# Neural-network predictions for materials that may not exist (not first-principles results)

formula, symmetry, functional, low-frequency dielectric constant
NaHF2, "I4/mcm, No. 140", ML-r²SCAN, 6.7
Mo2GdCsO8, "P1, No. 1", ML-r²SCAN, 9.9
PaSc3Tl3S8, "R-3m, No. 166", ML-r²SCAN and r²SCAN+rVV10, 20.7
Cu5V3O12F, "P6_3/m, No. 176", ML-r²SCAN, 11.0
WCu3O3F3, "R3, No. 146", ML-r²SCAN, 16.2
As3AlPdS7, "P6_3, No. 173", ML-r²SCAN and HSE06, 9.2
Mo3Ca2O8, "P-1, No. 2", "ML-r²SCAN+U+rVV10, with HSE06's ε∞", 13.0
Mg22GeBi7N9, "Pnma, No. 62", ML-r²SCAN, 28.2
Al5As3O3, "Pmm2, No. 25", ML-r²SCAN, 9.1
NpAg4O5, "I4/m, No. 87", ML-r²SCAN and HSE06, 16.5
Y2Ba3O6, "I4/mmm, No. 139", ML-HSE06, 29.6
MgCsH3, "P3, No. 143", ML-r²SCAN and HSE06, 7.7
Cu5Ca4Ba6Te5Se30, "I-4, No. 82", "ML-r²SCAN+U, with HSE06's ε∞", 17.8
Sc3Gd4NO2F12, "P-1, No. 2", ML-r²SCAN and HSE06, 13.7
ScSrS2F, "P4/mmm, No. 123", ML-r²SCAN, 34.2
NaSH, "P2_1/m, No. 11", ML-r²SCAN, 7.5